Learned estimates of DFT results for known or invented materials.

## BaGa2Si2O8 in C2/c, Mg replacing Ga
ML-r2SCAN with HSE06 band edges results
remark: further charges may be stable
E(0/-) - E_VBM: 2.06 eV

## YLa3 in Imm2
ML-r2SCAN results
plasma energy: 2.92 eV

## Bi in Fd-3m, isolated Mn impurity
ML-r2SCAN results
impurity solution energy relative to its pure element: 0.79 eV

## TlMnZrTe3 in Cmcm
ML-r2SCAN+rVV10 results
formation energy: -0.70 eV per atom

## C6H5ClN2O2 in P-1
ML-r2SCAN results
direction-averaged phonon thermal conductivity of the isotopically pure crystal at 300 K from the Boltzmann transport equation with r2SCAN: 1.71 W/m-K

## glassy (TeO2)0.745(SiO2)0.191(Nb2O5)0.064
ML-r2SCAN with HSE06's shift results
remark: a learned potential made the glass; this method failed a lab check
predicted Eg (Tauc): 3.65 eV

## glassy (Ga2O3)0.73(In2O3)0.19(Al2O3)0.08
ML-r2SCAN results
remark: a learned potential made the glass
static dielectric constant: 11.9

## LaCoIrO6 in P312
ML-r2SCAN+U results
remark: without LO-TO splitting
highest-frequency Γ mode without LO–TO splitting: 725 cm⁻¹